Task: estimate the ML-r2SCAN result for SiGa₆Ni₁₂ (No. 166).
Answer: interband ε2 (5 eV) 10

Task: estimate the ML-r2SCAN result for Ga₂Sc₂Ca (No. 127).
Answer: interband ε2 (5 eV) 8.3

Q: What does ML-r2SCAN give for Co₇CuSr₂ (No. 99)?
A: The interband ε2 (5 eV) is 4.3.

Task: estimate the ML-r2SCAN result for Ir₄Ge₅ (No. 11).
Answer: interband ε2 (5 eV) 14

Q: What does ML-r2SCAN give for GaMoVC (No. 164)?
A: The interband ε2 (5 eV) is 13.

Task: estimate the ML-r2SCAN result for Ag₃Co₂Ga₂₆HfLa₆ (No. 139).
Answer: interband ε2 (5 eV) 7.5

Q: What does ML-r2SCAN give for GaSc₂Mg (No. 63)?
A: The interband ε2 (5 eV) is 8.2.

Task: estimate the ML-r2SCAN result for ZrYSi₂ (No. 11).
Answer: interband ε2 (5 eV) 11

Task: estimate the ML-r2SCAN result for Al₃AuCa₄ (No. 25).
Answer: interband ε2 (5 eV) 4.8

Task: estimate the ML-r2SCAN result for RhRuNbAs (No. 119).
Answer: interband ε2 (5 eV) 12

Q: What does ML-r²SCAN+U give for Cr₄KO₈ (No. 59)?
A: The interband ε2 (5 eV) is 4.7.

Q: What does ML-r2SCAN give for Ga₃NiPd₄Ca₂ (No. 115)?
A: The interband ε2 (5 eV) is 4.8.

Task: estimate the ML-r2SCAN result for CoMgP (No. 44).
Answer: interband ε2 (5 eV) 9

Q: What does ML-r2SCAN give for Ti2Cu2Pd (P4/mbm)?
A: The interband ε2 (5 eV) is 9.

Q: What does ML-r2SCAN give for GaZn₃La₂ (No. 69)?
A: The interband ε2 (5 eV) is 9.

Q: What does ML-r2SCAN give for Al₂La₃Si₄ (No. 12)?
A: The interband ε2 (5 eV) is 9.

Q: What does ML-r2SCAN give for Al₅Zn₂Au₄ (No. 12)?
A: The interband ε2 (5 eV) is 4.3.

Task: estimate the ML-r2SCAN result for Zn₂La₈Ge (No. 166).
Answer: interband ε2 (5 eV) 4.7

Q: What does ML-r2SCAN give for Zn₅Ir₂ (No. 53)?
A: The interband ε2 (5 eV) is 10.

Task: estimate the ML-r2SCAN result for PdBaAsO₆ (No. 149).
Answer: interband ε2 (5 eV) 3.7

Task: estimate the ML-r2SCAN result for AuRhYBa (No. 166).
Answer: interband ε2 (5 eV) 5.1

Q: What does ML-r2SCAN give for SrLaNi2Sb4 (Amm2)?
A: The interband ε2 (5 eV) is 9.

Task: estimate the ML-r2SCAN result for Sc3Zn2In4Pd9 (Cm).
Answer: interband ε2 (5 eV) 7.7

Task: estimate the ML-r2SCAN result for Ni₂VZr₆ (No. 38).
Answer: interband ε2 (5 eV) 9

Q: What does ML-r2SCAN give for Al₆AuCa (No. 123)?
A: The interband ε2 (5 eV) is 4.4.

Q: What does ML-r2SCAN give for As6C2Bi (P3m1)?
A: The interband ε2 (5 eV) is 10.

Q: What does ML-r2SCAN give for Zr6Mg5Ag (Cmmm)?
A: The interband ε2 (5 eV) is 5.5.

Task: estimate the ML-r2SCAN result for GaPtCa₄ (No. 15).
Answer: interband ε2 (5 eV) 4.5

Q: What does ML-r2SCAN give for La5CrSi2 (Cmm2)?
A: The interband ε2 (5 eV) is 6.6.

Q: What does ML-r2SCAN give for Pt₄PdIr₃La₂ (No. 115)?
A: The interband ε2 (5 eV) is 8.2.

Q: What does ML-r2SCAN give for Mg2Ir2As (P4/mbm)?
A: The interband ε2 (5 eV) is 8.5.

Task: estimate the ML-r2SCAN result for La₄B₃C₄ (No. 10).
Answer: interband ε2 (5 eV) 5.9